Rough figures, taken from calculations and perturbed at random.

[approximate r2SCAN meta-GGA] The vacancy formation energy for Co migration by the vacancy mechanism in Nb (Im-3m, bcc, on Nb's site, paired with a vacancy of Nb) is about 3.07 eV.
If approximate r2SCAN meta-GGA is used for substitutional B on Ge or Si sites at the Si0.5Ge0.5/Si(001) interface (1.69·10¹⁴ at./cm²) (remark: the alloy is an ordered stand-in), the resulting energy of segregation to the interface from within Si0.5Ge0.5 is about 0.12 eV.
If approximate HSE06 hybrid DFT is used for a complex of a Hf-on-Ge substitution and a Si-on-Ge substitution in alpha-quartz germanium dioxide (P3_121, no. 152), the resulting binding energy (neutral pair from neutral constituents, isolated defects minus complex) is about 0.3 eV.
Note that the approximate HSE06+SOC conduction band offset ΔEc (positive if lower in In0.1875Al0.8125P) for the In0.1875Al0.8125P/GaAs0.5P0.5 interface (substrate: AlP(001)) is about 0.60 eV.
When Al on Hf's site next to Zr on Hf's site in monoclinic HfO2 (P21/c) is treated with approximate HSE06 hybrid DFT, the binding energy (neutral pair from neutral constituents, isolated defects minus complex) is about -0.58 eV.
We report the approximate HSE06 hybrid DFT binding energy (neutral pair from neutral constituents, isolated defects minus complex) for a complex of a C-on-O substitution and a Sn-on-Hf substitution in monoclinic hafnium oxide (P2_1/c, no. 14) as about 1.0 eV.
Based on approximate r²SCAN+rVV10 with HSE06 band edges, the conduction band offset ΔEc (positive if lower in BN) for cubic BN(110) with a cubic Li2Te(110) overlayer is estimated at 0.42 eV.
For copper in hexagonal close-packed cobalt at 600 K, the approximate r2SCAN meta-GGA segregation energy at the most favourable site is about 0.18 eV.
The short answer is that the approximate r²SCAN+rVV10 with HSE06 band edges valence band offset ΔEv (positive if lower in HfZrO4) for P4/nmm BiOF(001) on P21 HfZrO4(001) [ferroelectric hafnia (100)] is about -0.6 eV.
The lowest energy found relative to the nearest-neighbour configuration for defects 4.87 Å apart in charge state +1 obtained with approximate r2SCAN meta-GGA for a complex of an In-on-Hf substitution and an O vacancy in monoclinic hafnium oxide (P2_1/c, no. 14) is about 0.5 eV.
Note on Mo alloyed with Ni (T = 550 K): segregation energy at the most favourable site with approximate r2SCAN meta-GGA is about -2.25 eV.
As for the GaAs0.1875Sb0.8125/Al0.125Ga0.875Sb interface (substrate: InAs(110)), the valence band offset ΔEv (positive if lower in Al0.125Ga0.875Sb) with approximate HSE06+SOC comes out at about -0.07 eV.
For the three-dimensional migration energy of Ru diffusing interstitially in diamond-cubic carbon (q=0, unpaired electrons: 2) (remark: If the spin changes on the way, to 0 unpaired electrons, the barrier in r2SCAN could be as low as 4.01 eV; If the spin changes on the way, to 0 unpaired electrons, the barrier in HSE06 could be as low as 3.85 eV), approximate HSE06 hybrid DFT yields 4.30 eV.
The entry for Na diffusing interstitially in bulk 2H-molybdenum disulfide (q=+1) (remark: r2SCAN's barrier changed by -0.16 eV from the smaller supercell to the larger, so it may not be converged in the cell's size) records the approximate r2SCAN meta-GGA migration barrier in the (0 0 1) plane as about 0.73 eV.
The approximate r²SCAN+rVV10 with HSE06 band edges value of the conduction band offset ΔEc (positive if lower in In2Se3-tet) for a vertical AlOCl/In2Se3-tet heterostructure of monolayers is 2.90 eV.
Entry for Ta migration by the interstitial mechanism in HfO2 (P21/c, monoclinic, charge +2, unpaired electrons: 1): approximate HSE06 hybrid DFT energy barrier for migration along [1 0 1] = about 2.9 eV.
